Surrogate-model predictions

compound; space group; case; theory; result
Ge; Fd-3m; interstitial tellurium diffusion, diamond-cubic, charge +2; surrogate r2SCAN; long-range migration barrier 1.41 eV
SiC; -; substitutional Mo on the C sublattice diffusing with a C vacancy in charge state -2, 4H; ML-predicted r2SCAN; hopping barrier for long-range diffusion 4.13 eV
Si; Fd-3m; W on Si moving with a neighbouring V_Si, q = -1, diamond-cubic; ML-estimated r2SCAN; migration energy 1.96 eV
wurtzite AlN; -; Se interstitial [0]; ML-predicted r2SCAN; migration enthalpy 1.31 eV